Machine-learning estimates for possibly hypothetical materials.

ML-r2SCAN+rVV10 gives a-GeO2–Ga2O3–WO3 (52.2 mol% GeO2, 24.2 mol% Ga2O3, 23.6 mol% WO3) (remark: a learned potential made the glass) a formation energy of -1.90 eV/atom. ML-r2SCAN with HSE06's shift gives a-Si0.5Nb0.32La0.18O1.51N0.38 (remark: a learned potential made the glass; this method failed a lab check) a predicted Tauc-plot optical bandgap of 3.81 eV. ML-r2SCAN+rVV10 gives the (110) face of Zn4ThO4F in No. 139 an E_vac − EF of 3.47 eV. ML-DFT-r2SCAN predicts that crystalline Ru3Nb on amorphous SiO2 (remark: a learned potential made the glass) has an unrelaxed work of separation of 1.50 J/m^2. ML-r2SCAN+rVV10 predicts that the (100) face of MnAl4N5 in No. 82 has an ionization potential of 4.68 eV. ML-DFT-r2SCAN gives Zn2LaHoO6 in No. 148 (remark: without LO-TO splitting) a top zone-centre optical mode of 669 1/cm. ML-DFT-r2SCAN gives CaTi2NbIn2 in No. 123 a formation enthalpy of -0.23 eV/atom. ML-DFT-r2SCAN predicts that a-SiO2–SrO–La2O3 (77 mol% SiO2, 16 mol% SrO, 7 mol% La2O3) (remark: a learned potential made the glass) has a predicted E_gap (incl. tail states) of 4.44 eV.